Estimated by a model fitted to DFT

Task: estimate the ML-r2SCAN+rVV10 result for VH2 (111) [Fm-3m] on a SnF3 (111) [Fm-3m] substrate (remark: this method failed a lab check: work of separation).
Answer: work of separation 1.08 J/m²